Estimated by a model fitted to DFT

Q: What does surrogate HSE06 give for a complex of the Ge vacancy and Co on the Si sublattice at nearest-neighbour separation in zinc-blende SiGe (an ordered alloy)?
A: The binding energy for Co_Si(-1) + v_Ge(0) → Co_Si–v_Ge(-1) is 1.68 eV.

Q: What does ML-predicted HSE06 give for the Ge_Zr-Si_Zr pair in monoclinic ZrO2 (remark: shallow levels aren't counted)?
A: The energy of the -3/-4 transition above the valence band top is 5.2 eV.